Estimates, from a fitted model

For each compound: ML-estimated mean atomic volume [Å³]; ML-estimated thermal conductivity [W/(m K)]; ML-estimated polycrystalline Young's modulus [GPa]; ML-estimated Debye temperature [K]; ML-estimated melting temperature T_m [K]
RbNa<sub>3</sub>GeO<sub>4</sub>: 15.21 1.5 60 358 1210
Hg<sub>2</sub>GeP<sub>12</sub>S<sub>34</sub>: 25.2 1.5 21 198 680
Al<sub>0.9866</sub>Ta<sub>0.6954</sub>Nb<sub>0.298</sub>Cr<sub>0.02</sub>S<sub>4</sub>: 21.6 2.1 56 275 1341
GaH<sub>8</sub>C<sub>4</sub>Br<sub>3</sub>O: 14.45 1.3 11 182 351
Rb2EuHgPtCl9: 28.5 0.62 20 139 706
Hg<sub>6</sub>Sb<sub>5</sub>Cl<sub>7</sub>: 28.2 0.68 27 134 555
InCd<sub>4</sub>La<sub>3</sub>O<sub>10</sub>: 14.81 1.8 120 339 1694
Na6Ca8Ru2C3O21: 12.87 2.0 80 419 1306
Ti0.97Se2Nb0.03: 21.7 3.7 55 229 1435
Fe<sub>2</sub>P<sub>2</sub>H<sub>7</sub>ClO<sub>10</sub>: 10.27 1.9 62 433 740
TmTeSb (F-43m): 27.2 12 90 226 1724
Y<sub>2</sub>F<sub>3</sub>: 16.68 2.9 90 367 1506
BaY4Ta2GeO14: 13.33 1.3 200 459 2101
YbEu2Si: 33.3 1.5 41 166 1219
Ca0.4Ba0.6: 54.8 16 15 135 946
Mg<sub>0.98</sub>Cd<sub>0.02</sub>Al<sub>2</sub>S<sub>4</sub>: 19.16 2.4 90 437 1457
Sr2NdSbO6: 14.63 2.2 160 437 2363
Nd<sub>2</sub>Si<sub>2</sub>S<sub>7</sub>: 22.7 1.0 63 289 1387
ordered K<sub>0.5</sub>Na<sub>0.5</sub>AsO<sub>3</sub>: 14.32 2.8 66 380 1073
CoHO<sub>5</sub>RbS: 12.83 1.7 53 332 910
C4H5NPbSe2: 14.20 1.4 20 192 593
Pb9S2O8F16: 15.91 0.56 33 174 842
Ba<sub>4</sub>V<sub>2</sub>O<sub>9</sub>: 17.02 1.7 76 314 1880
LiBa4ZnO4(CO3)2: 14.08 1.3 80 320 1451